crystal & space group & case & functional & result \\
\hline
Ca2AgAtO6 & No. 146 & (10-17) surface & ML-r²SCAN & adsorption energy of H by r2SCAN -2.08 eV \\
Pt9AgIn2 & P4/mmm & (101) surface & ML-RPBE & adsorption energy of H by RPBE -0.44 eV \\
V12MnSi3 & No. 47 & (117) surface & ML-RPBE & adsorption energy of H by RPBE -0.93 eV \\
NbNiTe & No. 62 & (210) surface & ML-RPBE & adsorption energy of S by RPBE -1.53 eV \\
SrCaAg2Pt10Au2 & Immm & (103) surface & ML-r²SCAN & adsorption energy of F by r2SCAN -0.94 eV \\
ZrTi4CrTc4Ge5 & No. 107 & (112) surface & ML-r²SCAN & adsorption energy of H by r2SCAN -1.16 eV \\
Li7RuBi & No. 156 & (10-10) surface & ML-RPBE & adsorption energy of H by RPBE -0.47 eV \\
Y2Au5Sn3 & No. 15 & (001) surface & ML-RPBE & adsorption energy of C by RPBE 3.61 eV \\
V3Mo3Ru & No. 11 & (30-1) surface & an ML model of the study of adsorption in HSE06+D4 (starting from r2SCAN's structures) & adsorption energy of CO by HSE06+D4 -2.66 eV \\
Y3GaB8As7N2 & No. 156 & (11-20) surface & ML-RPBE & adsorption energy of N by RPBE -0.26 eV \\
Ac9La3Ge4Te2S6 & No. 221 & (221) surface & ML-RPBE & adsorption energy of O by RPBE -2.02 eV \\
Hf2Pt9In & P4/mmm & (113) surface & ML-RPBE & adsorption energy of O by RPBE 0.31 eV \\